cubic Zr21Mg6C26 (Fm-3m, No. 225) by ML-r2SCAN meta-GGA → bulk modulus K 193 GPa
Y2Si2Al3 (C2/m) by ML-r2SCAN meta-GGA → bulk modulus K 89 GPa